Predictions of a model fitted to DFT (not calculations)

Crystal; Space group; Case; Functional; Remark; Result
Pt2Sn3 on a SiGe (001) substrate; -; -; ML-r2SCAN with HSE06 band edges; this method failed a lab check; n-type SBH 0.84 eV
BaSrZr2O6; P4/mmm; (212) surface, from the bulk band edges; ML-HSE; -; ionization energy 5.98 eV
crystalline LuN gate on a-HfSiO4, with 2 O/nm² at the interface; -; -; ML-r²SCAN; a learned potential made the glass; work of separation with slabs frozen at the interface geometry 2.64 J/m2
Bi3PtRh2; #62; -; ML-r²SCAN; -; incompressibility 113 GPa
GeKLi12O21Te4; #149; (2-1-14)-oriented surface; ML-r²SCAN; -; specific surface energy 0.75 J/m2
BNa3P2; #14; Be atom occupying a B lattice site; ML-r2SCAN with HSE06 band edges; further charges may be stable; (+1/0) charge transition level above the VBM 0.24 eV
amorphous Hf69La20Al11 oxide; -; -; ML-r2SCAN with HSE06's shift; "a learned potential made the glass; this method failed a lab check"; predicted band gap energy by the Tauc method 5.57 eV
MgFe2TeSe3; P2/m; -; ML-r2SCAN+rVV10; -; incompressibility 35.8 GPa
cubic K2O (110) on cubic Bi2Ir2O7 (100); -; -; ML-r2SCAN+rVV10; this method failed a lab check; work per unit area to separate the interface into two free surfaces 1.70 J/m2
ScPt3 on an AlGaN2 (0001) substrate; -; -; ML-r²SCAN; -; interface energy per unit area 1.20 J/m2
Ti62Si20P18 metallic glass; -; -; ML-r²SCAN; "a learned potential made the glass; the modulus is about 15% above a fully relaxed glass's"; Young's modulus 158 GPa
SrLi3Ca2V3O12; P-1; -; ML-r²SCAN; -; formation enthalpy -2.89 eV per atom
cubic NaH (100) on top of tetragonal ZrO2 (100); -; -; ML-r2SCAN+rVV10 with HSE06 band edges; -; hole barrier from NaH into ZrO2 0.91 eV
amorphous 92.5SiO2-7.5Y2O3 (mol%); -; -; ML-HSE; a learned potential made the glass; predicted electronic gap counting tail states 6.06 eV
cubic YPt2 (100) on tetragonal BaHfN2 (001); -; -; ML-r2SCAN+rVV10 with HSE06 band edges; this method failed a lab check; n-type SBH 0.35 eV
a-As29Ga14Te47Se10; -; -; an ML model of a learned potential; -; ρ_mass 5.17 g/cc